crystal	space group	functional	shear modulus μ [GPa]
Fe2WB6	P6/mmm	ML-DFT (r2SCAN)	195
Ta11ZnP24	C2, No. 5	ML-DFT (r2SCAN)	109
KLaS2	R-3m, No. 166	ML-r²SCAN+rVV10	25.1
GdBe3As3	R-3m, No. 166	ML-DFT (r2SCAN)	49.0